ML-r2SCAN predicts that LiThCu$_{4}$ [F$\bar{4}$3m] has a formation energy per atom of -0.11 eV atom⁻¹.
ML-r2SCAN+U gives CaMn2Al2SeO8 [Pc] a formation energy per atom of -2.50 eV atom⁻¹.
ML-r2SCAN+U gives NiAl3V4O16 [P-1] a formation energy per atom of -2.51 eV atom⁻¹.
ML-r2SCAN predicts that ScTi$_{2}$In$_{3}$AsIr$_{4}$ [I4/mmm] has a formation energy per atom of -0.68 eV atom⁻¹.